Estimates for ideal, clean interfaces

| Crystal | Theory | Work of separation [J/m²] |
|---|---|---|
| Pb<sub>2</sub>ZrTiO<sub>6</sub>(100) [I4mm] [perovskite (110)] with a RbH(110) [Fm-3m] overlayer | ML-predicted r2SCAN+rVV10 | 1.03 |